Estimates for ideal, clean interfaces

Within ML-predicted r²SCAN+rVV10, the TmTl(111)/silver aluminum telluride (110) interface (remark: this method failed a lab check: work of separation) is found to have a work per unit area to separate the interface into two free surfaces of 1.62 J m-2.